Estimated by a model fitted to DFT

Calculations on Ti(0001) on Ta2O5(100) (B-type pentoxide structure) with estimated r2SCAN+rVV10 (remark: this method failed a lab check: a work of adhesion's change between two substrates) yield a work of separation (WoS) of 3.37 J m-2.

Calculations on I4/mcm W2B(001) on a P4/nmm SnO(001) substrate with estimated r2SCAN+rVV10 (remark: this method failed a lab check: work of separation) yield a work of interfacial separation of 1.73 J m-2.

With estimated r2SCAN+rVV10, we obtain for Fm-3m GeTe(100) on a Pnma Sr2Ge(001) substrate a work of interfacial separation of 1.16 J m-2.

With estimated r2SCAN+rVV10, we obtain for Fd-3m TiW(110) [bcc (110)] on a Pm-3m FeNi3(100) substrate a work of interfacial separation of 5.92 J m-2.

Calculations on Fm-3m Cu(110) on a Fm-3m SrF2(111) substrate with estimated r2SCAN+rVV10 (remark: this method failed a lab check: work of separation) yield a work of interfacial separation of 0.65 J m-2.

With estimated r2SCAN+rVV10, we obtain for P63/mmc Ti(0001) on a R-3m NaRhO2(0001) substrate (remark: this method failed a lab check: work of separation) a work of interfacial separation of 0.81 J m-2.

Calculations on Fm-3m GdSb(100) on a P21/c As2S3(010) substrate with estimated r2SCAN+rVV10 (remark: this method failed a lab check: work of separation) yield a work of interfacial separation of 0.91 J m-2.

With estimated r2SCAN+rVV10, we obtain for R-3m NaTmS2(0001) on a F-43m AgI(100) substrate a work of interfacial separation of 0.65 J m-2.

Calculations on Pm-3n W(110) on Pnma TiB(001) with estimated r2SCAN+rVV10 yield a work of interfacial separation of 5.44 J m-2.

With estimated r2SCAN+rVV10, we obtain for Pnma Sr2Sn(001) on I-42d ZnGeAs2(110) a work of interfacial separation of 1.26 J m-2.

Calculations on Pm-3m VTc(111) on a Fm-3m YH2(111) substrate with estimated r2SCAN+rVV10 yield a work of interfacial separation of 2.4 J m-2.

With estimated r2SCAN+rVV10, we obtain for Cmcm YGe(001) on a Fd-3m HfMo2(110) substrate a work of interfacial separation of 2.95 J m-2.

With estimated r2SCAN+rVV10, we obtain for Cmcm Fe3Al2Si4(010) on a P42/nmc ZrO2(100) substrate (remark: this method failed a lab check: work of separation) a work of interfacial separation of 2.61 J m-2.

With estimated r2SCAN+rVV10, we obtain for Pt3Sn(111) on Mo-terminated Mo3Si(110) (A15 structure) (remark: this method has passed no lab check, and failed one on pairs that react) a work of separation (WoS) of 3.96 J m-2.

With estimated r2SCAN+rVV10, we obtain for P63/m Ti3Se4(10-10) on a Pbam Ti9Se2(010) substrate a work of interfacial separation of 1.63 J m-2.

With estimated r2SCAN+rVV10, we obtain for Fm-3m Ag(110) on P4mm PbTiO3(210) (remark: this method failed a lab check: work of separation) a work of interfacial separation of 0.98 J m-2.